These calculated values have been blurred a little, so none is exact

crystal; space group; system; functional; remark; result
hafnium dioxide; No. 29; titanium-silicon pair (Ti_Hf–Si_Hf); approximate HSE06; -; pair binding energy (energy cost of separating the pair) for neutral defects 0.33 eV
4H-SiC; P63mc; vanadium (V, which isn't a vacancy) on Si's site next to interstitial H; approximate HSE06; -; ε(2-/-) − Ev 2.8 eV
alpha-Al2O3; R-3c; Si on Al's site next to Ti on Al's site; approximate HSE06; -; ε(+/2+) − Ev 3.29 eV
wurtzite gallium(III) nitride; -; vacancy-assisted diffusion of substitutional sulfur on nitrogen sites, +2 charge state; approximate HSE06; The guest and the vacancy have formal charges of one sign, so they may repel, and be kept together only by the definition; 2D migration barrier in the (0 0 1) plane 4.8 eV